In place of calculations or measurements, all entries below give a machine-learned model's estimate of what the named method would yield. Some random noise has been added.

Density functional theory with ML-estimated r2SCAN puts the segregation energy (negative when the best interface site is more stable than a site inside the semiconductor) for Te on a host lattice site at the LaSn3/Si(110) interface (remark: an idealized interface) at about -2.77 eV.
Here the dopant segregation energy (best interface site relative to the semiconductor interior, negative if the interface is preferred) for CaGe2 on Si(111) with interstitial Pt at the interface (remark: an idealized interface) is given by ML-estimated r2SCAN as -1.4 eV.
For the bulk-to-interface transfer energy (dopant energy at the best interface site minus that in the semiconductor) for the Hf5Si3 (Mn5Si3 type)/SiGe(110) heterointerface hosting an extra B atom between lattice sites (remark: an idealized interface), the ML-estimated r2SCAN value is -3.5 eV.
ML-estimated r2SCAN | interstitial Pd at the interface of Si(001) with an overlayer of CaBi2 (relaxed from COD 7226121) (remark: an idealized interface) | segregation energy (dopant energy at the best interface site minus that inside the semiconductor) | -1.46 eV
We consider a single Ag interstitial at the junction of Nb3Sn and Si(001) (remark: an idealized interface), for which the ML-estimated r2SCAN segregation energy is about -2.84 eV.
In the case of an interstitial Na atom at the plane of contact between Na (bcc) and SiGe(001) (remark: an idealized interface), the segregation energy (final minus initial energy as the dopant leaves the semiconductor interior for the best interface site) from ML-estimated r2SCAN is -1.11 eV.
For the interfacial segregation energy for the MoAl5 (relaxed from COD 1522874)/Si(111) heterointerface hosting a single Ga atom replacing Si (remark: an idealized interface), the ML-estimated r2SCAN value is about -0.8 eV.
For reference, the ML-estimated r2SCAN dopant segregation energy (best interface site relative to the semiconductor interior, negative if the interface is preferred) for a single Be atom replacing Si placed at the LaZn4-on-Si(001) interface (remark: an idealized interface) is -2.0 eV.
The segregation energy (energy change on moving the dopant from inside the semiconductor to its most stable interface site) that ML-estimated r2SCAN assigns to Zn on a host lattice site in the interfacial region of ZrMo2/SiGe(110) (remark: an idealized interface) is -1.0 eV.
Note on an extra Mn atom between lattice sites at the interface between PtGa2 (fluorite type) and Ge(111) (remark: an idealized interface): interface segregation energy with ML-estimated r2SCAN is -3.1 eV.
When an extra Fe atom between lattice sites where amorphous Sc0.9Al0.1O1.5 meets Si(001) (remark: an idealized interface; a learned potential made the glass) is treated with ML-estimated r2SCAN, the best-site segregation energy (interface minus semiconductor interior) is -0.6 eV.
In ML-estimated r2SCAN, the solute segregation energy (energy with the dopant at its preferred interface site less that with it in the semiconductor) associated with the Tl/SiGe(110) heterointerface hosting the P-on-Si substitution (remark: an idealized interface) is about -1.31 eV.
The ML-estimated r2SCAN functional places the interface segregation energy (referenced to the dopant inside the semiconductor, negative if the best interface site attracts it) for one Cl atom in an interstitial position where NbCr2 meets Si(111) (remark: an idealized interface) at -3.2 eV.
With the ML-estimated r2SCAN functional, the segregation energy (dopant energy at the best interface site minus that inside the semiconductor) for an interface between Co and SiGe(110) containing an interstitial N atom (remark: an idealized interface) works out to -0.74 eV.
Our ML-estimated r2SCAN estimate of the interfacial segregation energy (energy at the preferred interface site, taking the semiconductor interior as zero) for interstitial N at the interface of amorphous AlLaO3 on Ge(001) (remark: an idealized interface; a learned potential made the glass) is -2.2 eV.
For reference, the ML-estimated r2SCAN segregation energy (final minus initial energy as the dopant leaves the semiconductor interior for the best interface site) for the NbGe2/SiGe(110) interface with an interstitial Hf atom (remark: an idealized interface) is about -3.4 eV.
Applied to substitutional Be on the Ge site at the junction of YPt3 (relaxed from COD 1537937) and Ge(111) (remark: an idealized interface), ML-estimated r2SCAN gives the interface segregation energy (lowest-energy interface site minus semiconductor bulk site) as about -1.0 eV.
Our ML-estimated r2SCAN estimate of the segregation energy (best interface site versus semiconductor bulk, negative values favour pile-up) for a single Sc interstitial sitting between the TaS2 film and the Si(001) surface (remark: an idealized interface) is about -5.09 eV.
